Predictions of a model fitted to DFT for materials that may not exist (not calculations):

ML-r2SCAN meta-GGA run on Ca2PdF6 [P42/mnm], at 300 K finished: κ_lat (c axis) = 4.1 W/mK
ML-r2SCAN meta-GGA run on AsAu2O8V [I-4], at 300 kelvin finished: κ_lat (c axis) = 4.0 W/mK
ML-r2SCAN meta-GGA run on MgSe3Zn2 [I-4m2], at 300 kelvin finished: κ_lat (c axis) = 11.4 W/mK
ML-r2SCAN meta-GGA run on SrMo2O6 [P21/m], at 300 K finished: κ_lat (c axis) = 3.19 W/mK
ML-r2SCAN meta-GGA run on ordered Ti0.75Hf0.25O2 [P2], at 300 kelvin finished: κ_lat (c axis) = 4.6 W/mK
ML-r2SCAN+rVV10 run on barium ditelluride [C2/c], at 300 kelvin finished: κ_lat (c axis) = 1.23 W/mK
ML-r2SCAN meta-GGA run on B7GaO12 [C2/c], at 300 kelvin finished: κ_lat (c axis) = 8.1 W/mK
ML-r2SCAN meta-GGA run on CuO2Zn [P4/mmm], at 300 kelvin finished: κ_lat (c axis) = 9.7 W/mK